Surrogate-model predictions

crystal  functional  remark  work of separation [J/m^2]
Y3Ge5(011) on Co2Al9(011)  surrogate r2SCAN+rVV10  -  2.12
CoSi2(110) covered by Be(0001)  surrogate r2SCAN+rVV10  this method has passed no lab check, and failed one on pairs that react  3
Sr(10-10) on ZrNi3(10-10)  surrogate r2SCAN+rVV10  -  2.31
Pm-3m Pd3Sn(111) on Fm-3m CaS(100)  surrogate r2SCAN+rVV10  this method failed a lab check: work of separation  0.91
CaCO3(10-14) on KO(111)  surrogate r2SCAN+rVV10  -  0.4
P-6m2 MoP(0001) on I4/mcm CuAl2(101)  surrogate r2SCAN+rVV10  -  4.06
NbGa3(101) on Ga4GeO8(001)  surrogate r2SCAN+rVV10  this method failed a lab check: work of separation  1.77
NbRu(111) on Zr(0001)  surrogate r2SCAN+rVV10  -  4.65